Neither calculated nor measured, every value below is a machine-learned model's estimate of what the named method would find. Some random noise has been added.

If ML-predicted r2SCAN is used for MoN on Si(110) with an interstitial vanadium atom at the interface (remark: an idealized interface), the resulting bulk-to-interface transfer energy (dopant energy at the best interface site minus that in the semiconductor) is -1.8 eV.
The ML-predicted r2SCAN result for the interfacial segregation energy of the O_i defect in the interfacial region of YRh2/Si(001) (remark: an idealized interface) is -0.9 eV.
With exchange and correlation described by ML-predicted r2SCAN, the segregation energy (negative when the best interface site is more stable than a site inside the semiconductor) for CoSi on SiGe(001) with substitutional B at the interface (remark: an idealized interface) is about -0.6 eV.
With the ML-predicted r2SCAN functional, the solute segregation energy (energy with the dopant at its preferred interface site less that with it in the semiconductor) for the Sb-on-Si substitution located at the Si(110)/CaGe boundary (remark: an idealized interface) works out to about -1.28 eV.
The ML-predicted r2SCAN functional places the energy of segregation (dopant at the optimal interface site minus dopant in the semiconductor) for the Li_i defect at an interface site in the LaZn4/Si(001) stack (remark: an idealized interface) at -0.4 eV.
For a single Bi atom replacing Si at the plane of contact between YGa6 (relaxed from COD 1523759) and Si(001) (remark: an idealized interface), the ML-predicted r2SCAN dopant segregation energy (best interface site relative to the semiconductor interior, negative if the interface is preferred) is -0.7 eV.
The entry for Bi occupying one Ge site where Nb3Au2 (relaxed from COD 1510447) meets Ge(001) (remark: an idealized interface) records the ML-predicted r2SCAN solute segregation energy (energy with the dopant at its preferred interface site less that with it in the semiconductor) as about -1.14 eV.
The ML-predicted r2SCAN prediction for the dopant segregation energy (best interface site relative to the semiconductor interior, negative if the interface is preferred) of the Ga/Si(110) interface with one Li atom in an interstitial position (remark: an idealized interface) is -0.7 eV.
In this work, the bulk-to-interface segregation energy for an interface between La (fcc) and Ge(001) containing interstitial Mo (remark: an idealized interface) at the ML-predicted r2SCAN level is about -2.1 eV.
According to ML-predicted r2SCAN, the segregation energy (final minus initial energy as the dopant leaves the semiconductor interior for the best interface site) for an extra H atom between lattice sites at the boundary between Si(001) and a film of YIr (remark: an idealized interface) equals -2.1 eV.
The ML-predicted r2SCAN functional places the best-site segregation energy (interface minus semiconductor interior) for the ScCo/SiGe(001) heterointerface hosting substitutional Te on the Si site (remark: an idealized interface) at -3.1 eV.
